Surrogate-model predictions (not simulated directly).

HfZrMnSb (P2/c) by ML-r2SCAN → E<sub>form</sub> -0.41 eV/atom
Sr<sub>3</sub>Y(CN<sub>2</sub>)<sub>2</sub>F<sub>5</sub> (Cm, #8), interstitial strontium diffusion, ion charge: 2, path: the easiest by ML-r²SCAN on a learned potential's paths → migration barrier 0.97 eV
Eu5Sb2O2 (Ima2), (100) surface by ML-r²SCAN+rVV10 → VBM depth below vacuum 2.12 eV
ZrAu<sub>2</sub>Zn<sub>8</sub> (Immm, #71) by ML-r2SCAN → bare plasma frequency ω<sub>pl</sub> 4.27 eV
KIn<sub>2</sub>SnSe<sub>6</sub> (P-1, #2) by ML-r²SCAN+rVV10 → shear modulus 9.5 GPa
Fr12Ca3Mn4Cl18F8 (R-3m) by ML-r²SCAN+U+rVV10 → electron effective mass m* 0.42 m_e
junction between CaHfO<sub>3</sub> and La<sub>x</sub>Y<sub>1−x</sub>ScO<sub>3</sub> (x = 0.5), pseudomorphic on Ba<sub>0.5</sub>Ca<sub>0.5</sub>Hf<sub>0.25</sub>Sn<sub>0.75</sub>O<sub>3</sub>(001) by an ML model of a dielectric-dependent hybrid + SOC (remark: this method failed a lab check) → VBO (CaHfO<sub>3</sub> relative to La<sub>0.5</sub>Y<sub>0.5</sub>ScO<sub>3</sub>) -0.51 eV
Hf<sub>0.45</sub>Ta<sub>0.28</sub>La<sub>0.27</sub>O<sub>x</sub> glass by ML-r2SCAN (remark: a learned potential made the glass) → static relative permittivity ε<sub>r</sub> 20.6
Ta<sub>0.67</sub>P<sub>0.17</sub>Hf<sub>0.16</sub>O<sub>x</sub> glass by ML-r²SCAN+rVV10 (remark: a learned potential made the glass) → energy of formation ΔE<sub>f</sub> -3.02 eV/atom
ZrGe<sub>4</sub>N(100) slab (C2/c, #15) by ML-r2SCAN → E<sub>vac</sub> − E<sub>F</sub> 4.64 eV
TlO2 (R-3m) by ML-r2SCAN → shear modulus 23.1 GPa
a-Ga<sub>0.7</sub>Al<sub>0.3</sub>O<sub>1.09</sub>N<sub>0.27</sub>/GaSb insulator-semiconductor interface by ML-r²SCAN with hybrid band edges (remark: a learned potential made the glass; this method failed a lab check) → electron tunneling barrier 0.44 eV
Lu2MnSe4 (Fd-3m), Sc on Mn's site by ML-DD-RSH-CAM (remark: further charges may be stable) → E(1+/0) - E<sub>VBM</sub> 2.49 eV
Al5Cr5S9N6 (P-3m1) by ML-HSE06 → predicted energy gap 0.00 eV
HfPt(111) slab (Cmcm, #63) by ML-RPBE → E<sub>ads</sub>(H) from RPBE -0.43 eV
BaY<sub>2</sub>Sc<sub>2</sub>O<sub>7</sub> (P2, #3), K<sub>Ba</sub> center by ML-r²SCAN with HSE06 band edges (remark: further charges may be stable) → E(0/1-) - E<sub>VBM</sub> 0.83 eV
MgLa10O16 (R3m) by ML-r2SCAN → ion-clamped dielectric constant (r²SCAN) 4.04
BaZrO3/LaSc0.75Lu0.25O3 on SrSnO3(001) by an ML model of a dielectric-dependent hybrid + SOC (remark: this method failed a lab check) → VBO (BaZrO<sub>3</sub> relative to LaSc<sub>0.75</sub>Lu<sub>0.25</sub>O<sub>3</sub>) -0.68 eV
CaMoSn (Pnma), (101) surface by ML-r2SCAN → *HCOO adsorption energy ΔE from r2SCAN -3.56 eV
Sr<sub>2</sub>IrGa(20-1) slab (P2<sub>1</sub>/m, #11) by ML-r²SCAN+rVV10 → specific surface energy 0.66 J m-2
HfBiGaAl (P2<sub>1</sub>/m, #11) by ML-r2SCAN (remark: without LO-TO splitting) → highest phonon wavenumber at q = 0 (without LO–TO splitting) 288 cm⁻¹
NiAl(110)/quartz-type GeO<sub>2</sub>(0001) by ML-r²SCAN+rVV10 (remark: this method failed a lab check) → W<sub>sep</sub> 0.36 J m-2
amorphous Te65Bi17Zr13Hf5 oxide by ML-r²SCAN+rVV10 (remark: a learned potential made the glass) → energy of formation ΔE<sub>f</sub> -1.60 eV/atom
AuSiNS(110) slab (P4/nnc, #126), from the bulk band edges by ML-r2SCAN → VBM depth below vacuum 5.60 eV